Predictions of a model fitted to DFT (not first-principles results)

| Crystal | Functional | Remark | Schottky barrier to the conduction band [eV] |
|---|---|---|---|
| cubic LaRu2 (100) on a tetragonal Sr3SiO5 (101) substrate | ML-r²SCAN+rVV10 with HSE06 band edges | this method failed a lab check | 1.8 |
| Fm-3m Au(100) on Fddd Ag2SeO4(111) | ML-r²SCAN+rVV10 with HSE06 band edges | this method failed a lab check | 0.8 |
| cubic Ir (111) on a hexagonal BaAgSb (0001) substrate | ML-r²SCAN+rVV10 with HSE06 band edges | this method failed a lab check | 0.8 |
| cubic FeRh (110) on a zircon-type HfSiO4 (101) substrate | ML-r²SCAN+rVV10 with HSE06 band edges | this method failed a lab check | 3.7 |
| Pm-3m LaZn(110) on F-43m BAs(110) | ML-r²SCAN+rVV10 with HSE06 band edges | this method failed a lab check | 1.3 |
| rutile IrO2 (110) on a cubic ScN (100) substrate | ML-r²SCAN+rVV10 with HSE06 band edges | this method failed a lab check | 0.5 |
| hexagonal Nb4AlC3 (0001) on a monoclinic Ca3V2O8 (100) substrate, lattice match 2 | ML-r²SCAN+rVV10 with HSE06 band edges | this method failed a lab check | 0.6 |
| P63/mmc Ti2AlN(0001) on Pca21 ZrO2(100), fit 4 | ML-r²SCAN+rVV10 with HSE06 band edges | this method failed a lab check | 0.9 |
| tetragonal W2B (101) on a rhombohedral Bi2Te3 (0001) substrate | ML-r²SCAN+rVV10 with HSE06 band edges | this method failed a lab check | -0.6 |
| tetragonal MoO2 (101) on a trigonal La2O2S (0001) substrate, lattice match 3 | ML-r²SCAN+rVV10 with HSE06 band edges | this method failed a lab check | 1.2 |
| C15 ScNi2 (110) on a tetragonal PrOBr (001) substrate | ML-r²SCAN+rVV10 with HSE06 band edges | this method failed a lab check; 4f levels left out | 1.3 |
| 1T-PtTe2 (0001) on a half-Heusler LiAlSi (110) substrate | ML-r²SCAN+rVV10 with HSE06 band edges | this method failed a lab check | 0.2 |